Machine-learned estimates follow: all values approximate what the named method would give, and none is a calculation or measurement. Some random noise has been added.

ML-estimated HSE06 puts the binding energy (energy released when two neutral defects form a neutral pair) for the 1NN complex of one Se atom in place of a host Ge atom with Cd substituting for Ge in SiGe, ordered as zinc blende (the real alloy is random) at 1.52 eV.
Within ML-estimated r2SCAN, the interfacial work of separation for Bi(0001)/ZrO2(001) (baddeleyite structure) with H impurities at 9.3e14 cm⁻² between film and substrate (remark: not checked against measurements) comes to 0.2 J/m².
Modelling interstitial Sc at the interface that Si(001) forms with Nb (remark: an idealized interface) with ML-estimated r2SCAN, one finds that the dopant segregation energy (best interface site relative to the semiconductor interior, negative if the interface is preferred) is about -2.3 eV.
With the ML-estimated r2SCAN functional, the interfacial segregation energy for the Ti2Pd3 (relaxed from COD 1522188)/Si(001) interface with a single Cl interstitial (remark: an idealized interface) works out to -1.9 eV.
The ML-estimated r2SCAN result for the relaxed work of adhesion of Au(001) bonded to HfO2(111) (baddeleyite structure) with 7.2e14 H atoms per square centimetre in between (remark: not checked against measurements) is 0.3 J/m².
Our ML-estimated r2SCAN estimate of the interface segregation energy for Al on Ge(111) with interstitial Sc at the interface (remark: an idealized interface) is -1.2 eV.
ML-estimated HSE06 | the 1NN complex of the W_B substitutional defect with an extra vanadium atom between lattice sites in bulk hexagonal BN (remark: all defects neutral) | defect-pair binding energy | 1.4 eV
